Properties predicted by machine learning for possibly hypothetical materials (not first-principles results):

LaNiIrGa [No. 160]
functional: ML-r2SCAN
plasma frequency: 3.8 eV

La2CdIn5 [No. 139]
functional: ML-r2SCAN+rVV10
plasma frequency: 4.9 eV

Zr6CuMn2 [No. 189]
functional: ML-r2SCAN
plasma frequency: 2.6 eV

ThBP4Ru4 [No. 164]
functional: ML-r2SCAN, from the Fermi surface
average plasma frequency ωp: 3.2 eV

CoNiRh2Ir4 [P2/m]
functional: ML-r2SCAN
plasma frequency: 5.4 eV

ScNb2Pt9 [No. 123]
functional: ML-r2SCAN
plasma frequency: 2.7 eV

Lu5Bi3 [No. 193]
functional: ML-r2SCAN
plasma frequency: 2.6 eV

CeTi4In2Ni6 [No. 15]
functional: ML-r2SCAN
plasma frequency: 1.8 eV

RuPt3Ga2 [No. 194]
functional: ML-r2SCAN
plasma frequency: 4.0 eV

Y2Er2Nb6Fe17Os3 [No. 156]
functional: ML-r2SCAN
plasma frequency: 1.8 eV

Fe4Al4Si [No. 83]
functional: ML-r2SCAN
plasma frequency: 1.8 eV

CoNi2Ir [No. 10]
functional: ML-r2SCAN
plasma frequency: 5.9 eV

SbP5 [No. 157]
functional: ML-r2SCAN
plasma frequency: 1.6 eV

Sc2TiTa2S [No. 129]
functional: ML-r2SCAN
plasma frequency: 3.1 eV

Zr13Sn3 [No. 38]
functional: ML-r2SCAN
plasma frequency: 2.3 eV

NiRhPdAl [No. 216]
functional: ML-r2SCAN
plasma frequency: 4.2 eV

HfPd2Cu [No. 59]
functional: ML-r2SCAN
plasma frequency: 4.8 eV

Zr3Ti3Co4Pt4 [No. 166]
functional: ML-r2SCAN
plasma frequency: 2.2 eV

MgPdCuAu [No. 47]
functional: ML-r2SCAN
plasma frequency: 5.8 eV

W3CuAl4 [R-3m]
functional: ML-r2SCAN
plasma frequency: 3.8 eV

Y6AlBi2 [No. 189]
functional: ML-r2SCAN
plasma frequency: 1.8 eV

AlInGaFePo [I4mm]
functional: ML-r2SCAN
plasma frequency: 2.6 eV

Ba2Pd4Y3Sn [No. 115]
functional: ML-r2SCAN
plasma frequency: 2.6 eV

Au4In [No. 12]
functional: ML-r2SCAN
plasma frequency: 8.0 eV

Ta6VBPd3Ru2 [No. 82]
functional: ML-r2SCAN
plasma frequency: 2.2 eV

LaPd7Au4 [No. 2]
functional: ML-r2SCAN
plasma frequency: 3.6 eV

SnAs4P6Au4 [No. 51]
functional: ML-r2SCAN
plasma frequency: 2.3 eV

Ti7GaSiB2 [P-1]
functional: ML-r2SCAN+rVV10
plasma frequency: 2.2 eV

Ga4Si3Sn4Ge9Sb12 [No. 160]
functional: ML-r2SCAN
plasma frequency: 0.8 eV

Nb2Al6Au [No. 12]
functional: ML-r2SCAN
plasma frequency: 3.3 eV

Y4RhZn3 [No. 123]
functional: ML-r2SCAN
plasma frequency: 4.0 eV

Mn3Cu2Rh [No. 65]
functional: ML-r2SCAN
plasma frequency: 3.3 eV